# Estimates from a network trained on simulations for real and hypothetical materials (not simulated directly)

Ra$_3$SrTa$_2$O$_9$ (01-11) (P-3m1), from the bulk band edges / ML-hybrid DFT (HSE06) / ionization potential (IP): 4.58 eV
CaMnOS (201) (Pnma), from the bulk band edges / ML-hybrid DFT (HSE06) / ionization potential (IP): 5.34 eV
ordered Ba$_{0.5}$Sr$_{0.5}$TiO$_3$ (101) (I-42m), from the bulk band edges / ML-DFT (r2SCAN) / ionization potential (IP): 5.79 eV
BiInS$_3$ (011) (Ama2), from the bulk band edges / ML-r2SCAN+rVV10 / ionization potential (IP): 6.20 eV
Be2MnThS6 (P21/c), (001) surface, from the bulk band edges / ML-hybrid DFT (HSE06) / ionization potential (IP): 6.29 eV
SrSnO$_2$ (010) (P2$_1$/c), from the bulk band edges / ML-hybrid DFT (HSE06) / ionization potential (IP): 4.30 eV
Ca3Sc3InGa2O12 (R-3c), (0001) surface, from the bulk band edges / ML-DFT (r2SCAN) / ionization potential (IP): 5.75 eV
RbCdNiBr$_5$ (10-10) (P6$_3$/mmc), from the bulk band edges / ML-hybrid DFT (HSE06) / ionization potential (IP): 6.83 eV
La$_3$YO$_6$ (14-50) (R-3), from the bulk band edges / ML-hybrid DFT (HSE06) / ionization potential (IP): 5.21 eV
BaSrMnTeO$_6$ (110) (F-43m), from the bulk band edges / ML-r2SCAN+U / ionization potential (IP): 5.10 eV
SmF3 (Pnma), (010) surface, from the bulk band edges / ML-DFT (r2SCAN) (remark: 4f levels left out) / ionization potential (IP): 9.57 eV
La$_2$AlCrO$_6$ (11-3) (C2/m), from the bulk band edges / ML-hybrid DFT (HSE06) / ionization potential (IP): 6.46 eV
La$_2$MgWO$_6$ (1-10) (P-1), from the bulk band edges / ML-DFT (r2SCAN) / ionization potential (IP): 3.57 eV
Ra4LuTaO8 (Cmmm), (110) surface, from the bulk band edges / ML-hybrid DFT (HSE06) / ionization potential (IP): 4.05 eV
Zn$_2$BO$_2$N (010) (Cmc2$_1$), from the bulk band edges / ML-DFT (r2SCAN) / ionization potential (IP): 6.25 eV
Hf$_2$O(VO$_4$)$_2$ (11-2) (C2/m), from the bulk band edges / ML-hybrid DFT (HSE06) / ionization potential (IP): 8.69 eV
Ba$_3$Ca$_2$Ge$_2$N$_6$ (110) (C2/c), from the bulk band edges / ML-hybrid DFT (HSE06) / ionization potential (IP): 2.72 eV
Cs4B9Se9 (P-1), (011) surface, from the bulk band edges / ML-hybrid DFT (HSE06) / ionization potential (IP): 5.11 eV
SrLaMoTcO$_6$ (102) (P2$_1$), from the bulk band edges / ML-r2SCAN+U / ionization potential (IP): 4.01 eV
Ca$_6$Se$_5$Te (10-1) (C2/m), from the bulk band edges / ML-r2SCAN+rVV10 / ionization potential (IP): 4.83 eV
BaAg2MnV2S8 (P-3), (10-10) surface, from the bulk band edges / ML-hybrid DFT (HSE06) / ionization potential (IP): 6.36 eV
Y$_2$O$_2$Te (101) (I4/mmm), from the bulk band edges / ML-DFT (r2SCAN) / ionization potential (IP): 3.32 eV
Ba$_3$As$_2$S$_8$ (011) (P2$_1$/c), from the bulk band edges / ML-hybrid DFT (HSE06) / ionization potential (IP): 5.57 eV
ZrBe$_8$Sn$_7$As$_{16}$ (100) (I-4), from the bulk band edges / ML-hybrid DFT (HSE06) / ionization potential (IP): 5.23 eV
Sr$_3$Mn$_2$O$_8$ (11-20) (R-3m), from the bulk band edges / ML-hybrid DFT (HSE06) / ionization potential (IP): 6.78 eV
La6Ag2Ge2Se7S7 (P63), (41-50) surface, from the bulk band edges / ML-hybrid DFT (HSE06) / ionization potential (IP): 5.82 eV
Sr$_2$HgS$_2$NO$_4$F$_{10}$ (-111) (P-1), from the bulk band edges / ML-hybrid DFT (HSE06) / ionization potential (IP): 9.01 eV
Cd2SiO4 (Imma), (011) surface, from the bulk band edges / ML-hybrid DFT (HSE06) / ionization potential (IP): 6.05 eV
LaGdHf2O7 (Imma), (101) surface, from the bulk band edges / ML-hybrid DFT (HSE06) / ionization potential (IP): 6.67 eV
RaMgF$_4$ (010) (Cmc2$_1$), from the bulk band edges / ML-hybrid DFT (HSE06) / ionization potential (IP): 9.69 eV
C11H12O5S (P-1), (120) surface, from the bulk band edges / ML-DFT (r2SCAN) / ionization potential (IP): 5.91 eV
MgGa$_2$O$_4$ (121) (I4$_1$/a), from the bulk band edges / ML-DFT (r2SCAN) / ionization potential (IP): 7.42 eV